Approximate values: calculated results with some random noise added.

Going by approximate r²SCAN+rVV10 with HSE06 band edges, the conduction band step from HfS₂ to ScOBr for the 2D heterostructure scandium oxybromide/hafnium disulfide should be 1.44 eV.
The approximate r²SCAN+rVV10 with HSE06 band edges prediction for the conduction band step from WTeS to PtTeS of the 2D heterostructure PtTeS/WTeS is about -0.77 eV.
In this work, the conduction band step from SnSb₂Te₄ to arsenene for the 2D heterostructure arsenene/SnSb₂Te₄ at the approximate r²SCAN+rVV10 with HSE06 band edges level is about 0.5 eV.
The approximate r²SCAN+rVV10 with HSE06 band edges number for the conduction band step from GaS to ZrSe₃ of the 2D heterostructure zirconium triselenide/gallium(II) sulfide is about -1.29 eV.
This section concerns the 2D heterostructure bismuth oxyiodide/Mo₀.₅W₀.₅Se₂, whose conduction band step from Mo₀.₅W₀.₅Se₂ to BiOI in approximate r²SCAN+rVV10 with HSE06 band edges is about -1.40 eV.
For the 2D heterostructure lanthanum oxychloride/molybdenum diselenide, the conduction band step from MoSe₂ to LaOCl expected from approximate r²SCAN+rVV10 with HSE06 band edges is about 1.99 eV.
Evaluating the conduction band step from In₂Se₃-oct to In₂Se₃-tet for the 2D heterostructure In2Se3-tet/In2Se3-oct (remark: unreliable, as it has next to no gap) with approximate r²SCAN+rVV10 with HSE06 band edges gives 1.43 eV.
The value we adopt for the approximate r²SCAN+rVV10 with HSE06 band edges conduction band step from Mo₀.₅W₀.₅Te₂ to MoSeTe of the 2D heterostructure MoSeTe/Mo₀.₅W₀.₅Te₂ is about 0.0 eV.
